Surrogate-model predictions

| Crystal | Theory | Remark | Work of separation per unit area [J/m²] |
|---|---|---|---|
| Fm-3m Th(100) deposited on Pca21 HfO2(100) | surrogate r2SCAN+rVV10 | this method failed a lab check: work of separation | 2.23 |
| Pm-3m LaSn3(110) on F-43m BeS(110) | surrogate r2SCAN+rVV10 | this method failed a lab check: work of separation | 0.8 |